formula	space group	case	theory	remark	result
Al₂O₃	R-3c	Mg_Al defect	ML-PBE0	further charges may be stable	(0/-1) thermodynamic transition level above the valence band edge 1.2 eV
TiN(001) on CaSnO3(001) (orthorhombic perovskite structure)	-	-	ML-r²SCAN+rVV10 with HSE06 band edges	-	Φ_Bn 0.2 eV
SiS₂ (110) grown on zinc-blende BN (100)	-	-	ML-r²SCAN+rVV10 with HSE06 band edges	-	valence band step from BN to SiS₂ -0.8 eV
amorphous Nb54B35Ge11	-	-	ML-r2SCAN meta-GGA	a learned potential made the glass	formation energy -0.3 eV/atom
tungsten containing dissolved thallium at 750 kelvin	-	-	ML-r2SCAN meta-GGA	-	free energy change per solute atom on segregation from the bulk to grain boundaries -1.9 eV
Y₂Fe₃CoP₆	P-3m1	-	ML-r2SCAN meta-GGA	-	estimated electronic band gap 0.0 eV
Si (110)/Ni₂In₃ interface	-	-	ML-r²SCAN with HSE06 band edges	this method failed a lab check	Φ_Bn 0.6 eV
Zr₉Ti₂N₂O₁₉	P6₃/m	T = 300 K	ML-r2SCAN meta-GGA	-	κ_lat without phonon-isotope scattering 3.2 W/m-K
La3Y3Cd2Ga6O20	R-3m	-	ML-r²SCAN and HSE06	-	electronic contribution to the dielectric constant 3.9
GaP (110)/YRh₂ interface	-	-	ML-r²SCAN with HSE06 band edges	this method failed a lab check	Φ_Bn 1.1 eV
P63/mmc WSe2(0001) on Pnma BeAl2O4(010)	-	-	ML-r²SCAN+rVV10	this method failed a lab check	work of separation per unit area 0.4 J/m2
Fm-3m Li2O(111) on F-43m InP(100)	-	-	ML-r²SCAN+rVV10 with HSE06 band edges	-	valence band step from InP to Li₂O -1.7 eV
Ta₈Ti₄Nb₂₁	P4₂mc	-	ML-r2SCAN meta-GGA	-	ω_p 5.7 eV
CsLaGeSe₄	P2₁	-	ML-r²SCAN+rVV10	without LO-TO splitting	ω_max(Γ) 302 cm^-1
amorphous Al40Ti32Ge28 oxide	-	-	ML-r2SCAN meta-GGA	a learned potential made the glass	static relative permittivity ε_r 12
amorphous germanium-silicon (41 at.% Ge and 59 at.% Si)	-	-	ML-HSE06 hybrid DFT	a learned potential made the glass	estimated E_g excluding tail states 1.9 eV